{"formula": "cubic ZnS(100) contacted by ScGe2(010), coincidence cell 2", "xc": "ML-r²SCAN+rVV10 with HSE06 band edges", "remark": "this method failed a lab check", "electron injection barrier [eV]": 1.29}
{"formula": "NiRh4S8", "sg": "C2/m", "case": "(30-1) surface", "xc": "ML-r2SCAN", "WF [eV]": 5.54}
{"formula": "YZn12–SiGe(001) interface", "xc": "ML-r2SCAN", "γ_int [J/m^2]": 0.84}
{"formula": "Sr2CuPd", "sg": "Fmm2", "xc": "ML-r2SCAN", "predicted VBM–CBM gap [eV]": 0.00}